Ti3Te2Se2 (C2/m), (101) surface by ML-DFT (r2SCAN) → adsorption energy E_ads of Cl at the r2SCAN level -1.32 eV
orthorhombic ScWLa₃(0 1 0) surface (Cmcm) by ML-DFT (r2SCAN) → E_ads of H₂O (r2SCAN) -0.75 eV
rhombohedral Zr₃Sn₂C₂(01-15) surface (R-3m) by ML-RPBE → DFT (RPBE) adsorption energy for H* -0.31 eV
MgGeAs2 (I-42d), (110) surface by an ML model of the study of adsorption in HSE06 (starting from r2SCAN+rVV10's structures) → H₂O adsorption energy (HSE06) -1.09 eV
Y6S5 (C2/m), (131) surface by ML-DFT (r2SCAN) → adsorption energy E_ads of N at the r2SCAN level -2.60 eV
triclinic CaPt₉Cu₂₃Pd₃(1 1 1) surface (P1) by ML-RPBE → DFT (RPBE) adsorption energy for H* -0.49 eV
rhombohedral SrNb₂O₅(0001) surface (R3m) by an ML model of the study of adsorption in HSE06 (starting from r2SCAN's structures) → HSE06 adsorption energy of H -0.65 eV
monoclinic NiSiO₄(0 0 1) surface (C2/m) by ML-DFT (r2SCAN) → E_ads of CH₃ (r2SCAN) -0.48 eV
SrAl2H2 (P-3m1), (01-11) surface by ML-RPBE → DFT (RPBE) adsorption energy for H* -0.36 eV
trigonal Ca₃MgSc₃Se₈(10-10) surface (P-31c) by ML-RPBE → DFT (RPBE) adsorption energy for O* -1.47 eV
tetragonal Ca₂YAl₃Hf₂O₁₂(1 1 6) surface (I4₁/acd) by ML-DFT (r2SCAN) → E_ads of OH (r2SCAN) -0.82 eV
orthorhombic Sm₅Si₂Te₂(0 2 1) surface (Cmce) by ML-RPBE → DFT (RPBE) adsorption energy for H* -0.80 eV
rhombohedral Hf₄C₃S(01-12) surface (R-3m) by ML-RPBE → DFT (RPBE) adsorption energy for N* -0.53 eV
hexagonal NaHf₃N₄(0001) surface (P6₃/mmc) by ML-RPBE → DFT (RPBE) adsorption energy for H* -0.17 eV
trigonal Bi₃InSe₆(11-20) surface (P3) by ML-RPBE → DFT-RPBE NH₂ adsorption energy 0.68 eV
K2Sr2RuNb3O12 (Cmmm), (100) surface by ML-RPBE → DFT (RPBE) adsorption energy for Cl* -1.19 eV